Machine-learning estimates, not calculations

{"formula": "monoclinic HfO2", "case": "Ni–Ba defect pair (Ni_i–Ba_Hf)", "xc": "ML-hybrid DFT (HSE06)", "complex binding energy for E_F at midgap (positive means attraction) [eV]": 0.92}
{"formula": "bixbyite In2O3", "case": "Na–F defect pair (Na_i–F_O)", "xc": "surrogate hybrid DFT (HSE06)", "complex binding energy for neutral pair from neutral constituents (positive means attraction) [eV]": -0.33}
{"formula": "cubic InP", "sg": "No. 216", "case": "Sn–Na defect pair (SnIn–NaIn)", "xc": "ML-estimated hybrid DFT (HSE06)", "complex binding energy for Na_In (q = -2) + Sn_In (q = +1) ⇌ (Na_In–Sn_In) (q = -1) (positive means attraction) [eV]": 0.61}
{"formula": "ZnTe", "sg": "F-43m", "case": "K on Zn's site next to interstitial N", "xc": "surrogate hybrid DFT (HSE06)", "complex binding energy for K_Zn (q = -1) + N_i (q = +1) ⇌ (K_Zn–N_i) (q = 0) (positive means attraction) [eV]": 0.77}
{"formula": "zinc-blende GaAs", "sg": "F-43m", "case": "C on As's site next to Mo on Ga's site", "xc": "ML-predicted hybrid DFT (HSE06)", "complex binding energy for C_As (q = -1) + Mo_Ga (q = +2) ⇌ (C_As–Mo_Ga) (q = +1) (positive means attraction) [eV]": 0.64}
{"formula": "zircon (ZrSiO4)", "case": "Cr–S defect pair (Cr_i–S_O)", "xc": "ML-hybrid DFT (HSE06)", "complex binding energy for neutral pair from neutral constituents (positive means attraction) [eV]": 0.48}
{"formula": "α-Al2O3", "sg": "R-3c", "case": "Li on Al's site next to Te on O's site", "xc": "ML-hybrid DFT (HSE06)", "complex binding energy for Li_Al (q = -2) + Te_O (q = +2) ⇌ (Li_Al–Te_O) (q = 0) (positive means attraction) [eV]": 3.13}
{"formula": "diamond-cubic Ge", "sg": "No. 227", "case": "Zn-vacancy complex (VGe–ZnGe)", "xc": "ML-estimated hybrid DFT (HSE06)", "complex binding energy for E_F at midgap (positive means attraction) [eV]": 0.74}